Estimated by a model fitted to DFT

| crystal | method | remark | result |
|---|---|---|---|
| C (001) (diamond type)–Al (111) interface | ML-r2SCAN+rVV10 | this method failed its lab check | separation work 2.8 J m-2 |
| P4/mmm FePt (100) on a P-31m Ta2N (0001) substrate | ML-r2SCAN+rVV10 | - | ideal work of separation (W_sep) 6.1 J m-2 |
| P-3m1 Er2O2Se (0001) on a P-4m2 CdZnTe2 (001) [zincblende (100)] substrate | ML-r2SCAN+rVV10 | - | ideal work of separation (W_sep) 0.4 J m-2 |
| I4/mmm Na2HgO2(110) on P21/c La2SiO5(010) | ML-r2SCAN+rVV10 | - | ideal work of separation (W_sep) 1 J m-2 |
| P-6m2 ZrTe (11-20) on a Pnma NaMgF3 (010) substrate | ML-r2SCAN+rVV10 | this method failed a lab check: work of separation | ideal work of separation (W_sep) 0.6 J m-2 |
| P63/mmc Ti3Al (10-10) on a Fm-3m NiSi2 (110) substrate | ML-r2SCAN+rVV10 | - | ideal work of separation (W_sep) 3.4 J m-2 |
| Fm-3m Cu (110) on a P63/mmc LaSeF (0001) substrate | ML-r2SCAN+rVV10 | this method failed a lab check: work of separation | ideal work of separation (W_sep) 1 J m-2 |
| Pa-3 RuTe2(100) on Fm-3m NaBr(100) | ML-r2SCAN+rVV10 | - | ideal work of separation (W_sep) 0.2 J m-2 |
| Cmc21 WP2 (021) on a C2/m TaAs2 (20-1) substrate | ML-r2SCAN+rVV10 | - | ideal work of separation (W_sep) 1.4 J m-2 |
| F-43m YNiSb (110) on a F-43m ThNiSn (110) substrate | ML-r2SCAN+rVV10 | - | ideal work of separation (W_sep) 3.2 J m-2 |
| P-421c Pd4S (100) on a Fm-3m NiSi2 (110) substrate | ML-r2SCAN+rVV10 | - | ideal work of separation (W_sep) 3.5 J m-2 |
| R-3m LiPb (11-20) on a P-3m1 Ba3MgNb2O9 (11-20) substrate | ML-r2SCAN+rVV10 | this method failed a lab check: work of separation | ideal work of separation (W_sep) 0.8 J m-2 |
| F-43m GaAs (110) on a Cc Cu2SnS3 (010) substrate | ML-r2SCAN+rVV10 | - | ideal work of separation (W_sep) 1.5 J m-2 |
| P63/mmc Zr2InN (0001) on a Pm-3m LaCd (110) substrate | ML-r2SCAN+rVV10 | - | ideal work of separation (W_sep) 2.5 J m-2 |
| 4H SiC (11-20) on a Pna21 ZnSiN2 (010) substrate | ML-r2SCAN+rVV10 | - | ideal work of separation (W_sep) 4.7 J m-2 |
| Pmmn Cu3Sn(100) on Fm-3m CeO2(110) | ML-r2SCAN+rVV10 | this method failed a lab check: work of separation | ideal work of separation (W_sep) 1 J m-2 |
| I4/mcm V5Si3 (100) on a Fm-3m GeTe (100) substrate | ML-r2SCAN+rVV10 | this method failed a lab check: work of separation | ideal work of separation (W_sep) 3.3 J m-2 |
| P63/mmc TlInS2 (0001) on a P-3m1 SrMg2As2 (0001) substrate | ML-r2SCAN+rVV10 | - | ideal work of separation (W_sep) 0.3 J m-2 |
| P21/c MoO2(100) on R-3c Al6Ge5(10-11) | ML-r2SCAN+rVV10 | this method failed a lab check: work of separation | ideal work of separation (W_sep) 2.2 J m-2 |
| Fm-3m Cu (110) on a C2/m CoGe (100) substrate | ML-r2SCAN+rVV10 | - | ideal work of separation (W_sep) 3.6 J m-2 |
| P63/mcm Hf5Si3 (10-11) on a R-3m RbHoS2 (10-14) substrate | ML-r2SCAN+rVV10 | this method failed a lab check: work of separation | ideal work of separation (W_sep) 1.5 J m-2 |
| Fm-3m Ag(100) on Pm-3n Mo3Si(110) | ML-r2SCAN+rVV10 | - | ideal work of separation (W_sep) 2.6 J m-2 |
| R-3m SmSI (0001) on a R-3m RbYS2 (10-11) substrate | ML-r2SCAN+rVV10 | - | ideal work of separation (W_sep) 0.2 J m-2 |
| Cmcm CrB (010) on a P63/mmc Pt2Si3 (0001) substrate | ML-r2SCAN+rVV10 | - | ideal work of separation (W_sep) 4.1 J m-2 |
| P63/mmc Ru(10-11) on Fm-3m LaH2(110) | ML-r2SCAN+rVV10 | - | ideal work of separation (W_sep) 2.4 J m-2 |
| R-3m Bi2GeTe4 (0001) on an I4/mcm BaTe2 (100) substrate | ML-r2SCAN+rVV10 | - | ideal work of separation (W_sep) 0.4 J m-2 |
| P21212 Pd7Se4 (110) on a P63/mmc Ta3AlC2 (0001) substrate | ML-r2SCAN+rVV10 | - | ideal work of separation (W_sep) 3.8 J m-2 |
| Fm-3m ThN (100) on a P63/mmc LaSeF (10-10) substrate | ML-r2SCAN+rVV10 | this method failed a lab check: work of separation | ideal work of separation (W_sep) 0.9 J m-2 |
| P-3m1 MgO2H2 (0001) on a P6322 BaAl2O4 (0001) substrate | ML-r2SCAN+rVV10 | - | ideal work of separation (W_sep) 1.3 J m-2 |
| Fm-3m AgBr(100) on R-3m Sr2NBr(0001) | ML-r2SCAN+rVV10 | - | ideal work of separation (W_sep) 0.6 J m-2 |
| Fm-3m Rh (100) on a P4/nmm ZrS (001) substrate | ML-r2SCAN+rVV10 | - | ideal work of separation (W_sep) 2.7 J m-2 |
| Fm-3m MgS(100) on Fm-3m BaS(100) | ML-r2SCAN+rVV10 | - | ideal work of separation (W_sep) 0.4 J m-2 |